Approximate values: calculated results with some random noise added.

The approximate HSE06 functional places the association energy for Hf<sub>Al</sub><sup>-</sup> + Si<sub>Al</sub><sup>+</sup> → (Hf<sub>Al</sub>-Si<sub>Al</sub>)<sup>0</sup> (isolated defects minus complex) for a defect pair of a substitutional Hf impurity at the Al site and a substitutional Si impurity at the Al site in w-AlN at about 1.0 eV.
If approximate PBE0 is used for a defect pair of a substitutional C impurity at the O site and a F interstitial defect in m-ZrO<sub>2</sub> (remark: C_O–F_i(+3) can rearrange into a lower defect; C_O–F_i(+2) can rearrange into a lower defect; C_O–F_i can rearrange into a lower defect), the resulting (3+/2+) charge transition level above the VBM is about 3.11 eV.
Approximate HSE06 puts the interfacial segregation energy relative to bulk AlAs for N substituting for As at the AlAs/GaAs(001) heterointerface (impurity sheet density 1.56×10¹⁴ cm⁻²) at about -0.1 eV.
The association energy for O<sub>C</sub><sup>-</sup> + P<sub>C</sub><sup>+</sup> → (O<sub>C</sub>-P<sub>C</sub>)<sup>0</sup> (isolated defects minus complex) that approximate r2SCAN assigns to a defect pair of substitutional O and substitutional P in C (Fd-3m, no. 227) is about 2.7 eV.
The table lists the approximate r2SCAN (5+/3+) charge transition level above the VBM for a defect pair of a substitutional N impurity at the O site and a Li interstitial defect in m-HfO<sub>2</sub> (remark: N_O–Li_i(+5) may not be converged) as about 0.4 eV.
We consider Ta<sub>i</sub> diffusion in α-quartz GeO<sub>2</sub> (P3<sub>1</sub>21, no. 152, doubly positive, unpaired electrons: 1) (remark: In r2SCAN a form with the displaced host atom further from the guest, or the host further rearranged, lies up to 0.3 eV below the lowest compact form), for which the approximate r2SCAN migration barrier along [0 0 1] is 1.16 eV.
Approximate r2SCAN | diffusion of Si-site Ga via Si vacancies in diamond-cubic Si (Fd-3m, no. 227, singly negative, unpaired electrons: 2) | energy of the highest-lying transition state in which the impurity atom moves | 0.17 eV
The interfacial segregation energy relative to bulk Al<sub>0.25</sub>Ga<sub>0.75</sub>As obtained with approximate r2SCAN for In_Al or In_Ga at the Al<sub>0.25</sub>Ga<sub>0.75</sub>As/GaAs(001) interface (impurity sheet density 1.56×10¹⁴ cm⁻²) is -0.04 eV.
Within approximate r2SCAN, the rigid work of separation for crystalline Nb3ScN4 on amorphous ZrO2 with 7 O/nm² between them (remark: a learned potential made the glass) comes to 4.13 J/m^2.
In approximate r2SCAN, the migration energy in the (0 0 1) plane associated with S migration by the vacancy mechanism in AlN (P63mc, wurtzite, on N's site, paired with a vacancy of N, charge +2) (remark: The guest and the vacancy have formal charges of one sign, so they may repel, and be kept together only by the definition) is 4.7 eV.
Entry for Cl<sub>i</sub> diffusion in zincblende BAs (F-43m, no. 216, singly negative): approximate HSE06 barrier to long-range migration in three dimensions = about 1.83 eV.
For the conduction band offset E<sub>c</sub>(Cd<sub>0.625</sub>Mg<sub>0.375</sub>S) − E<sub>c</sub>(MgS) for MgS/Cd0.625Mg0.375S on GaAs(110), the approximate HSE06 + spin-orbit coupling value is -1.13 eV.
In the case of In on Hf's site next to In on Hf's site in monoclinic HfO2 (P21/c), the (0/2-) charge transition level above the VBM from approximate HSE06 is about 1.8 eV.
Using approximate HSE06, we find that the association energy for Fermi level at the host's own trapped hole's level (isolated defects minus complex) for a defect pair of a missing O atom and a H interstitial defect in antiferrodistortive SrTiO<sub>3</sub> (remark: sensitive to the host's soft mode; the perfect host can distort, which the reference lacks) is 0.19 eV.
Our approximate HSE06 estimate of the (-/3-) charge transition level above the VBM for a defect pair of a substitutional Li impurity at the Zn site and a missing Ga atom in InGaZnO<sub>4</sub> (P2/m, no. 10, ordered alloy phase) (remark: the host may rearrange around Li_Zn–v_Ga(-1); Li_Zn–v_Ga(-3) can rearrange into a lower defect; Li_Zn–v_Ga can rearrange into a lower defect) is about 1.96 eV.
Result for the In<sub>0.625</sub>Al<sub>0.25</sub>Ga<sub>0.125</sub>P/In<sub>0.1875</sub>Al<sub>0.8125</sub>As<sub>0.4375</sub>P<sub>0.5625</sub> heterojunction grown on GaAs(110), approximate HSE06 + spin-orbit coupling level, conduction band offset E<sub>c</sub>(In<sub>0.1875</sub>Al<sub>0.8125</sub>As<sub>0.4375</sub>P<sub>0.5625</sub>) − E<sub>c</sub>(In<sub>0.625</sub>Al<sub>0.25</sub>Ga<sub>0.125</sub>P): about -0.18 eV.
